A fitted model's guesses:

According to ML-r2SCAN meta-GGA, the (0 0 1) surface plane of SrYAgS3 (Pnma, no. 62) (from the bulk band edges) has an E_vac − E_VBM of 3.94 eV.
At the ML-HSE06 hybrid DFT level, the (2 0 -1) surface plane of Bi4SnS7 (Cm, no. 8) (from the bulk band edges) shows an E_vac − E_VBM of 5.36 eV.
At the ML-r²SCAN+rVV10 level, the (1 0 1) surface plane of YCuThTe4 (P2/m, no. 10) (from the bulk band edges) shows an E_vac − E_VBM of 5.32 eV.
According to ML-r2SCAN meta-GGA, the (-1 2 1) surface plane of BaSrInRh3O8 (P-1, no. 2) (from the bulk band edges) has an E_vac − E_VBM of 4.41 eV.
At the ML-r2SCAN meta-GGA level, the (0 0 1) surface plane of δ-SrSiO3 (from the bulk band edges) shows an E_vac − E_VBM of 6.03 eV.
According to ML-HSE06 hybrid DFT, the (1 1 -1) surface plane of C6H12O (Pc, no. 7) (from the bulk band edges) has an E_vac − E_VBM of 6.94 eV.
According to ML-r2SCAN meta-GGA, the (2-1-12) surface plane of Na3Sn2GeP3 (P31m, no. 157) (from the bulk band edges) has an E_vac − E_VBM of 3.94 eV.
According to ML-HSE06 hybrid DFT, the (0 0 1) surface plane of ZnNiO3 (Pnma, no. 62) (from the bulk band edges) has an E_vac − E_VBM of 7.42 eV.
At the ML-HSE06 hybrid DFT level, the (0 0 1) surface plane of Sr3In2O6 (I4/mmm, no. 139) (from the bulk band edges) shows an E_vac − E_VBM of 5.23 eV.
According to ML-HSE06 hybrid DFT, the (0 1 1) surface plane of BaMgCo2F8 (P-1, no. 2) (from the bulk band edges) has an E_vac − E_VBM of 7.24 eV.
According to ML-r²SCAN+U, the (1 1 0) surface plane of Cr(AlF4)2 (C2/c, no. 15) (from the bulk band edges) has an E_vac − E_VBM of 6.10 eV.
According to ML-r²SCAN+rVV10, the (10-10) surface plane of BaCd2P2 (P-3m1, no. 164) (from the bulk band edges) has an E_vac − E_VBM of 2.94 eV.